Estimates for ideal, clean interfaces

| crystal | functional | remark | result |
|---|---|---|---|
| BaTiF6(10-10) (R-3m) grown on RbHoO2(10-14) (R-3m) | ML-r2SCAN+rVV10 | - | work of separation (WoS) 0.6 J m-2 |
| YZn(100) (Pm-3m) grown on RuAl(111) (Pm-3m) | ML-r2SCAN+rVV10 | - | work of separation (WoS) 4.5 J m-2 |
| V2C(110) (Pbcn) grown on Rb2PbCl6(110) (Fm-3m) | ML-r2SCAN+rVV10 | this method failed a lab check: work of separation | work of separation (WoS) 2.3 J m-2 |
| TiAl(101) in contact with W2B(101) (CuAl2 structure) | ML-r2SCAN+rVV10 | this method has passed no lab check, and failed one on pairs that react | interfacial cleavage energy 4.5 J m-2 |
| PdTe(0001) (P6_3/mmc) grown on TaGe2(10-11) (P6_222) | ML-r2SCAN+rVV10 | - | work of separation (WoS) 2.4 J m-2 |
| TbAs(100) (Fm-3m) grown on CaAg(010) (Cmcm) | ML-r2SCAN+rVV10 | - | work of separation (WoS) 1.3 J m-2 |
| LaMg(110) (Pm-3m) grown on ZnSiAs2(110) (I-42d) | ML-r2SCAN+rVV10 | this method failed a lab check: work of separation | work of separation (WoS) 2.1 J m-2 |
| NiSi(111) (Pnma) grown on Cs(100) (Im-3m) | ML-r2SCAN+rVV10 | - | work of separation (WoS) 1.2 J m-2 |
| Pnma LaLuO3(100) on Fd-3m ZnFe2O4(110) | ML-r2SCAN+rVV10 | - | work of separation (WoS) 2.7 J m-2 |
| TaN(11-20) (P-6m2) grown on TiO2(110) (P4_2/mnm) | ML-r2SCAN+rVV10 | this method failed a lab check: work of separation | work of separation (WoS) 2.3 J m-2 |
| Fm-3m Ca(111) on P4/nmm LaOF(101) | ML-r2SCAN+rVV10 | this method failed a lab check: work of separation | work of separation (WoS) 1.1 J m-2 |
| TbHg(110) (Pm-3m) grown on ZnF2(110) (P4_2/mnm) | ML-r2SCAN+rVV10 | this method failed a lab check: work of separation | work of separation (WoS) 2 J m-2 |